Hf2Cu on ZnS(110) was studied in ML-r²SCAN, where its interface energy equals -0.31 J m⁻².
Within ML-r²SCAN, H-terminated diamond(001) with a Cr3Ge overlayer is found to have an interface energy of 2.40 J m⁻².
Within ML-r²SCAN, NiSi on InGaP2(110) is found to have an interface energy of 1.20 J m⁻².
Si(111) with a FeAl overlayer was studied in ML-r²SCAN, where its interface energy equals 0.48 J m⁻².
AlGaN2(10-10) with a CaSi overlayer was studied in ML-r²SCAN, where its interface energy equals 0.88 J m⁻².
Ga2AsSb(001) with a TaMoN overlayer was studied in ML-r²SCAN, where its interface energy equals 0.47 J m⁻².
Within ML-r²SCAN, GaAs(110) with an ErSb overlayer is found to have an interface energy of 0.32 J m⁻².
Dy on β-Ga2O3(100) was studied in ML-r²SCAN, where its interface energy equals -6.87 J m⁻².
InP(001) with an Ag3Sn overlayer was studied in ML-r²SCAN, where its interface energy equals 0.62 J m⁻².
Within ML-r²SCAN, AlGaSb2(001) with a TaCr2 overlayer is found to have an interface energy of 1.05 J m⁻².
Within ML-r²SCAN, c-BN(001) with a VP overlayer is found to have an interface energy of 4.10 J m⁻².
Within ML-r²SCAN, AlGaN2(10-10) with a Ru2B3 overlayer is found to have an interface energy of 1.82 J m⁻².